Neural-network predictions for possibly hypothetical materials.

SrGd2O4(001)/MgTe(11-20) interface / ML-r2SCAN+rVV10 (remark: this method failed a lab check) / work of separation: 0.82 J/m²
β-Al0.75Ga1.25O3/β-Al1.25Ga0.75O3 on β-Al0.25Ga1.75O3(010) / an ML model of a dielectric-dependent hybrid with spin–orbit coupling (remark: this method failed a lab check) / electron barrier from the first layer into the second: 0.52 eV
CsRbLu2Se4 in P-1 / ML-r2SCAN and r2SCAN+rVV10 / electronic permittivity: 5.04
PrIrGe2 in Immm / ML-r2SCAN / plasma frequency: 3.18 eV
DyH2(111)/Ba2Nb5O9(001) interface / ML-r2SCAN+rVV10 (remark: this method failed a lab check) / work of separation: 1.40 J/m²
Y6AgIn5 in Cmmm / ML-r2SCAN / shear modulus: 26.8 GPa
La0.5Bi0.5Sc0.25Lu0.75O3/Ag0.5Na0.5SbO3 interface grown on KTa0.5Nb0.5O3(001) / an ML model of a dielectric-dependent hybrid with spin–orbit coupling (remark: this method failed a lab check) / electron barrier from the first layer into the second: -2.86 eV
amorphous La57Hf43 oxynitride with 44% N / ML-r2SCAN (remark: a learned potential made the glass) / static dielectric constant: 25.4
VPt on Ge(110) / ML-r2SCAN with HSE06 band edges (remark: this method failed a lab check) / electron barrier: 0.61 eV
Ti10MnNi6Sb6As3 in P-1, triclinic / ML-PBEsol with spin–orbit coupling / resistivity at 300 K: 133 μΩ cm
C12H11I3OS in P-1, triclinic / ML-r2SCAN+rVV10 / mean electron mass: 3.8 electron masses
SrGd2O4(100)/InGaSb2(001) [zincblende (100)] / ML-r2SCAN+rVV10 with HSE06 band edges (remark: 4f levels left out) / valence offset (film less substrate): -2.86 eV